Estimates for ideal, clean interfaces

Ta$_2$Ni(110) (I4/mcm) on Pd$_2$B(101) (Pnnm) was studied in ML-predicted r2SCAN+rVV10, where its ideal work of separation (W$_{sep}$) equals 4.65 J m-2.

Within ML-predicted r2SCAN+rVV10, Pb(111) in contact with BaO-terminated BaTiO$_3$(001) (remark: this method failed a lab check: a work of adhesion's change between two substrates) is found to have a separation work of 0.42 J m-2.

Within ML-predicted r2SCAN+rVV10, NdSe(100) (Fm$\bar{3}$m) on Si(110) (Fd$\bar{3}$m) (remark: this method failed a lab check: work of separation) is found to have an ideal work of separation (W$_{sep}$) of 1.71 J m-2.

Within ML-predicted r2SCAN+rVV10, Pd$_3$B(001) (Pnma) on Co$_2$FeAl(110) (Fm$\bar{3}$m) is found to have an ideal work of separation (W$_{sep}$) of 3.99 J m-2.

SrMg$_2$Bi$_2$(0001) (P$\bar{3}$m1) on MgCl$_2$(0001) (P$\bar{3}$m1) was studied in ML-predicted r2SCAN+rVV10, where its ideal work of separation (W$_{sep}$) equals 0.18 J m-2.

Within ML-predicted r2SCAN+rVV10, LaPd$_3$(100) (Pm$\bar{3}$m) on ZnSb(010) (Pbca) (remark: this method failed a lab check: work of separation) is found to have an ideal work of separation (W$_{sep}$) of 2.17 J m-2.

Ta$_2$C(01$\bar{1}$1) (P$\bar{3}$m1) on OsSb$_2$(010) (Pnnm) was studied in ML-predicted r2SCAN+rVV10 (remark: this method failed a lab check: work of separation), where its ideal work of separation (W$_{sep}$) equals 2.15 J m-2.

Pr$_2$O$_2$Te(103) (I4/mmm) on ZnTe(110) (F$\bar{4}$3m) was studied in ML-predicted r2SCAN+rVV10, where its ideal work of separation (W$_{sep}$) equals 0.52 J m-2.

Within ML-predicted r2SCAN+rVV10, Fm-3m Co2FeAl(111) on P63/mmc VP(10-10) is found to have an ideal work of separation (W$_{sep}$) of 3.78 J m-2.

BaMoO$_3$(100) (Pm$\bar{3}$m) on IrSi(011) (Pnma) was studied in ML-predicted r2SCAN+rVV10, where its ideal work of separation (W$_{sep}$) equals 2.19 J m-2.

MgPd(100) (Pm$\bar{3}$m) on RbHoO$_2$(10$\bar{1}$4) (R$\bar{3}$m) was studied in ML-predicted r2SCAN+rVV10 (remark: this method failed a lab check: work of separation), where its ideal work of separation (W$_{sep}$) equals 0.86 J m-2.

Within ML-predicted r2SCAN+rVV10, Im-3m Ta(110) on I4/mmm OsAl2(001) (remark: this method failed a lab check: work of separation) is found to have an ideal work of separation (W$_{sep}$) of 3.78 J m-2.

In(110) (I4/mmm) on Ti$_5$Se$_4$(110) (I4/m) was studied in ML-predicted r2SCAN+rVV10, where its ideal work of separation (W$_{sep}$) equals 0.99 J m-2.

P-31m Ta2N(0001) on P63/mmc WB2(0001) was studied in ML-predicted r2SCAN+rVV10, where its ideal work of separation (W$_{sep}$) equals 7.28 J m-2.

V$_2$AlC(0001) (P6$_3$/mmc) on YB$_6$(111) (Pm$\bar{3}$m) was studied in ML-predicted r2SCAN+rVV10, where its ideal work of separation (W$_{sep}$) equals 4.38 J m-2.

Within ML-predicted r2SCAN+rVV10, FeRh(110) (Pm$\bar{3}$m) on CsPbBr$_3$(100) (Pm$\bar{3}$m) (remark: this method failed a lab check: work of separation) is found to have an ideal work of separation (W$_{sep}$) of 1.16 J m-2.

Within ML-predicted r2SCAN+rVV10, Ru(0001) (P6$_3$/mmc) on RuO$_2$(101) (P4$_2$/mnm) is found to have an ideal work of separation (W$_{sep}$) of 3.04 J m-2.

Pnma Pt2Ge3(100) on I-42d AgAlTe2(103) was studied in ML-predicted r2SCAN+rVV10 (remark: this method failed a lab check: work of separation), where its ideal work of separation (W$_{sep}$) equals 1.51 J m-2.

VN(100) (Fm$\bar{3}$m) on CdP$_2$(100) (Pna2$_1$) was studied in ML-predicted r2SCAN+rVV10 (remark: this method failed a lab check: work of separation), where its ideal work of separation (W$_{sep}$) equals 0.75 J m-2.

Cs$_2$SnCl$_6$(111) (Fm$\bar{3}$m) on Bi$_2$Te$_3$(0001) (R$\bar{3}$m) was studied in ML-predicted r2SCAN+rVV10, where its ideal work of separation (W$_{sep}$) equals 0.21 J m-2.

AuSn(0001) (P6$_3$/mmc) on SiO$_2$(110) (I$\bar{4}$2d) was studied in ML-predicted r2SCAN+rVV10 (remark: this method failed a lab check: work of separation), where its ideal work of separation (W$_{sep}$) equals 1.13 J m-2.

P4/nmm ZrS(001) on P2/c InNbO4(010) was studied in ML-predicted r2SCAN+rVV10 (remark: this method failed a lab check: work of separation), where its ideal work of separation (W$_{sep}$) equals 1.39 J m-2.

Within ML-predicted r2SCAN+rVV10, V$_2$GaC(0001) (P6$_3$/mmc) on TaN(10$\bar{1}$1) (P$\bar{6}$m2) is found to have an ideal work of separation (W$_{sep}$) of 4.55 J m-2.

TaC(100) (Fm$\bar{3}$m) on CaCN$_2$(01$\bar{1}$2) (R$\bar{3}$m) was studied in ML-predicted r2SCAN+rVV10 (remark: this method failed a lab check: work of separation), where its ideal work of separation (W$_{sep}$) equals 0.86 J m-2.